| compound | symmetry | case | method | remark | result |
|---|---|---|---|---|---|
| ZnIn2Te2Se2 | P1 | - | ML-r2SCAN | - | clamped-ion permittivity ε∞ computed with the r2SCAN functional 7.92 |
| Ca3Mg2B6Se5S9 | P-1 | - | ML-r2SCAN+rVV10 | - | estimated bandgap 2.71 eV |
| NiSeS | P213 | - | ML-r2SCAN and r2SCAN+rVV10 | - | high-frequency dielectric constant 13.4 |
| Na3ScGaMoO7 | P21/m | - | ML-HSE06, on the structure from r2SCANh | - | high-frequency dielectric constant (HSE06) 3.89 |
| Cu2FeGaS4 | P21 | - | ML-HSE06 | - | estimated bandgap 1.54 eV |
| C | P63/mmc | Ge in dilute solid solution | ML-r2SCAN+rVV10 | - | solution energy relative to the elemental solute 6.00 eV |
| half-Heusler ZrCoBi | - | vanadium dopant on a Bi site | ML-r2SCAN with HSE06 band edges | further charges may be stable | (+1/0) CTL above the VBM 0.38 eV |
| C2H5LiBr | P21 | - | ML-r2SCAN+rVV10 | - | electron effective mass m* 0.94 mₑ |
| Ni2Ga | Pnma | V_Ni migration, path: the easiest | ML-r2SCAN on a learned potential's paths | - | activation barrier for hopping 0.93 eV |
| Ag2Cr2O7 | P-1 | one silver and one chromium atom with their lattice sites swapped, charge: 0 | ML-r2SCAN | - | formation energy of a pair of neighbouring anti-site defects 3.73 eV |
| Ru4RhP2 | Pnma | - | ML-r2SCAN | - | E_form -0.43 eV per atom |
| Hg0.3125Zn0.6875S/In0.3125Al0.375Ga0.3125Sb on InAs(001) | - | - | ML-HSE06 with spin–orbit coupling | this method failed a lab check | barrier height for holes going from Hg0.3125Zn0.6875S to In0.3125Al0.375Ga0.3125Sb -1.22 eV |